Approximate values from a learned model for materials that may not exist.

| Compound | Theory | Remark | Result |
|---|---|---|---|
| Ba0.5Sr0.5HfS3/KTaO3 (substrate: BaSnO3(001)) | an ML model of a dielectric-dependent hybrid + spin-orbit coupling | this method failed a lab check | VBO (Ba0.5Sr0.5HfS3 relative to KTaO3) -0.20 eV |
| β-Al1.5In0.5O3/β-Al0.5Ga1.5O3 on β-Al1.25In0.5Ga0.25O3(−201) | an ML model of a dielectric-dependent hybrid + spin-orbit coupling | this method failed a lab check | VBO (β-Al1.5In0.5O3 relative to β-Al0.5Ga1.5O3) -0.10 eV |
| BaTiO3/La0.5Bi0.5GaO3 (substrate: LaScO3(001)) | an ML model of a dielectric-dependent hybrid + spin-orbit coupling | this method failed a lab check | VBO (BaTiO3 relative to La0.5Bi0.5GaO3) -0.29 eV |
| Sr0.5Ca0.5SnO3/La0.5Bi0.5In0.5Y0.5O3 (substrate: PbSnO3(001)) | an ML model of a dielectric-dependent hybrid + spin-orbit coupling | this method failed a lab check | VBO (Sr0.5Ca0.5SnO3 relative to La0.5Bi0.5In0.5Y0.5O3) -1.45 eV |
| NaTaO3/Ba0.5Pb0.5TiO3 on KTaO3(001) | an ML model of a dielectric-dependent hybrid + spin-orbit coupling | this method failed a lab check | VBO (NaTaO3 relative to Ba0.5Pb0.5TiO3) -0.97 eV |
| β-(Al0.75In0.25)2O3/β-(Al0.375Ga0.625)2O3 (substrate: β-Al1.25Ga0.75O3(001)) | an ML model of a dielectric-dependent hybrid + spin-orbit coupling | this method failed a lab check | VBO (β-Al1.5In0.5O3 relative to β-Al0.75Ga1.25O3) -0.09 eV |
| β-(Al0.25Ga0.75)2O3/β-Al1.25In0.25Ga0.5O3 (substrate: β-Al1.25Ga0.75O3(001)) | an ML model of a dielectric-dependent hybrid + spin-orbit coupling | this method failed a lab check | VBO (β-Al0.5Ga1.5O3 relative to β-Al1.25In0.25Ga0.5O3) 0.16 eV |
| CaZr0.75Ti0.25O3/LaAl0.75In0.25O3 (substrate: PrScO3(001)) | an ML model of a dielectric-dependent hybrid + spin-orbit coupling | this method failed a lab check | VBO (CaZr0.75Ti0.25O3 relative to LaAl0.75In0.25O3) -0.22 eV |
| β-(Al0.25Ga0.75)2O3/β-Al1.25In0.25Ga0.5O3 (substrate: β-AlIn0.25Ga0.75O3(001)) | an ML model of a dielectric-dependent hybrid + spin-orbit coupling | this method failed a lab check | VBO (β-Al0.5Ga1.5O3 relative to β-Al1.25In0.25Ga0.5O3) 0.23 eV |
| LaGa0.75Sc0.25O3/LaScO3 (substrate: K0.5Ag0.5Nb0.75Sb0.25O3(001)) | an ML model of a dielectric-dependent hybrid + spin-orbit coupling | this method failed a lab check | VBO (LaGa0.75Sc0.25O3 relative to LaScO3) -0.04 eV |
| Sr0.5Ca0.5HfO3/Sr0.5Ca0.5ZrO3 (substrate: SrTiO3(001)) | an ML model of a dielectric-dependent hybrid + spin-orbit coupling | this method failed a lab check | VBO (Sr0.5Ca0.5HfO3 relative to Sr0.5Ca0.5ZrO3) 0.04 eV |
| KTaO3/SrZrO3 (substrate: KTa0.25Nb0.75O3(001)) | an ML model of a dielectric-dependent hybrid + spin-orbit coupling | this method failed a lab check | VBO (KTaO3 relative to SrZrO3) 0.24 eV |